Estimated by a model fitted to DFT

formula & symmetry & case & method & remark & result \\
\hline
β-silicon nitride & - & complex formed by an interstitial potassium atom and an interstitial beryllium atom & estimated HSE06 hybrid DFT & - & E_b ((Be(i)–K(i))⁻ from Be(i)⁰ + K(i)⁻, positive = bound) 1.39 eV \\
magnesium oxide & - & interstitial manganese diffusion, neutral charge state & ML-estimated r2SCAN meta-GGA & - & migration barrier 0.29 eV \\
alpha-tin monoxide & P4/nmm & complex formed by an interstitial sodium atom and a carbon substitutional on oxygen & ML-HSE06 hybrid DFT & - & E_b (E_F = E_v + E_g/2, positive = bound) 0.27 eV \\
alpha-quartz silica & P3221 & complex formed by an interstitial copper atom and an arsenic substitutional on silicon & ML-HSE06 hybrid DFT & shallow levels aren't counted & (+/0) thermodynamic transition level below the conduction band edge 4.68 eV \\
θ-alumina & C2/m & complex formed by a silicon substitutional on aluminum and a nickel substitutional on aluminum & estimated HSE06 hybrid DFT & shallow levels aren't counted & (0/-) thermodynamic transition level below the conduction band edge 1.16 eV \\
baddeleyite (zirconia) & - & complex formed by a titanium substitutional on zirconium and a cadmium substitutional on zirconium & ML-estimated HSE06 hybrid DFT & - & E_b ((Cd(Zr)–Ti(Zr))⁺ from Cd(Zr)⁺ + Ti(Zr)⁰, positive = bound) 0.34 eV \\
wurtzite AlN & P63mc & Cl on N's site next to a vacancy of Al & ML-HSE06 hybrid DFT & - & E_b ((Cl(N)–V(Al))²⁺ from Cl(N)²⁺ + V(Al)⁰, positive = bound) 2.37 eV \\
monoclinic HfO2 & P21/c & Ta on Hf's site next to Te on O's site & ML-HSE06 hybrid DFT & - & E_b ((Ta(Hf)–Te(O))⁻ from Ta(Hf)⁻ + Te(O)⁰, positive = bound) 0.94 eV \\
zinc selenide & - & interstitial titanium diffusion, neutral charge state & ML-estimated r2SCAN meta-GGA & - & migration barrier 1.15 eV \\
CuAu-type InGaAs2 & - & complex formed by a niobium substitutional on indium and a hafnium substitutional on gallium, ordered alloy structure & surrogate HSE06 hybrid DFT & - & E_b (neutral pair from neutral constituents, positive = bound) 0.15 eV \\
indium phosphide & - & complex formed by an interstitial manganese atom and a beryllium substitutional on indium & estimated HSE06 hybrid DFT & shallow levels aren't counted & (+/0) thermodynamic transition level above the valence band edge 0.85 eV \\
C & Fd-3m & interstitial Na next to interstitial O & surrogate HSE06 hybrid DFT & - & E_b (neutral pair from neutral constituents, positive = bound) 0.97 eV \\